amorphous Ni58N38P4 by ML-DFT (r2SCAN) (remark: a learned potential made the glass) → density 6.21 g cm⁻³